These calculated values have been blurred a little, so none is exact.

Approximate r²SCAN predicts the GB segregation free energy for the Mo host with Tc solute at T = 400 K to be -0.71 eV.
For reference, the approximate r2SCAN+rVV10 work of separation for a film of cubic TiPtGe (100) on cubic PbS (100) is 1.77 J/m^2.
Approximate r²SCAN | the Ti host with Bi solute at T = 450 K | GB segregation free energy | about -0.54 eV
For the interface of Ge on Si(111), the approximate HSE VBO (Ge − Si) is about 0.86 eV.
Approximate HSE predicts the (+2/+1) defect level above the top of the valence band for a Sr dopant on a Hf site in polar orthorhombic HfO2 (Pca21) (remark: the host may rearrange around Sr_Hf(+2); the host may rearrange around Sr_Hf(+1)) to be about 0.27 eV.
Using approximate HSE, we find that the 3D migration energy barrier Em for diffusion of the Hf_Al-v_Al complex in AlAs (2- charge state) is 1.84 eV.
Applied to As in place of N at the interface of AlN on GaN(0001) (2.85×10¹⁴ per cm²), approximate r²SCAN gives the segregation energy from bulk AlN as about -1.6 eV.
Our approximate r²SCAN estimate of the segregation energy from bulk GaAs for F_i at the Al0.25Ga0.75As/GaAs(001) heterointerface (1.56×10¹⁴ per cm²) is about -0.57 eV.
The approximate r2SCAN+rVV10 with HSE06 band edges prediction for the VBO (SnSe2 − GaGeTe) of monolayer GaGeTe stacked on monolayer SnSe2 (remark: unreliable, as it has next to no gap; this method failed a lab check: barrier for holes) is about -1.1 eV.
Turning to a Σ5(210) grain boundary in Cu with O in hole 1 and O in hole 2 and O in hole 3, the approximate r2SCAN (VASP, on a learned potential's structure, cutoff ev: 450, mesh ang: 32) GB segregation energy E_seg per defect amounts to about -0.8 eV.
